These calculated values have been blurred a little, so none is exact.

For Li<sub>i</sub> in α-quartz SiO<sub>2</sub> (P3<sub>2</sub>21) (remark: the host may rearrange around Li_i(-1)), the transition level (+1/-1) above E<sub>v</sub> expected from approximate r2SCAN is 5.68 eV.
System: the F<sub>O</sub>-Y<sub>Hf</sub> complex in polar orthorhombic HfO<sub>2</sub> (Pca2<sub>1</sub>); functional: approximate PBE0; donor level (+1/0) above E<sub>v</sub>: 0.99 eV.
The triple donor level (+3/+2) above E<sub>v</sub> for the Ba<sub>Hf</sub>-N<sub>O</sub> complex in monoclinic HfO<sub>2</sub> (P2<sub>1</sub>/c) (remark: the host may rearrange around Ba_Hf–N_O(+3)), according to approximate PBE0, is about 0.6 eV.
For a system consisting of the Si<sub>Hf</sub>-W<sub>Hf</sub> complex in monoclinic ordered Hf<sub>0.5</sub>Zr<sub>0.5</sub>O<sub>2</sub> (Pc, alloy with ordered site occupancy) (remark: some electrons of Si_Hf–W_Hf(-3) may be the host's own), the approximate HSE06 transition level (-1/-3) above E<sub>v</sub> is 5.35 eV.
If you need the triple acceptor level (-2/-3) above E<sub>v</sub> for the C<sub>Al</sub>-v<sub>Al</sub> complex in sapphire (Al<sub>2</sub>O<sub>3</sub>) (remark: C_Al–v_Al(-3) may not be converged), approximate r2SCAN gives 5.1 eV.
